MgCo2Ga2 [P4/m]; ML-DD-r2SCANH with spin-orbit coupling; predicted band gap: 0.45 eV